Learned estimates of DFT results for known or invented materials

ML-r2SCAN run on SnMgAg2Se4 [Pmn2_1], at 300 K finished: isotopically pure κph = 0.7 W/(m·K)
ML-r²SCAN+U run on NaAlSe2O8 [C2/m], at 300 K finished: isotopically pure κph = 2.6 W/(m·K)
ML-r²SCAN+rVV10 run on hafnium molybdate [C2/c], temperature: 300 finished: directionally averaged lattice thermal conductivity κl at room temperature for a monoisotopic composition (Peierls–Boltzmann equation, r2SCAN) = 2.6 W/(m·K)
ML-r2SCAN run on Sm2S3O9 [P2_1/c], at 300 K finished: isotopically pure κph = 1.6 W/(m·K)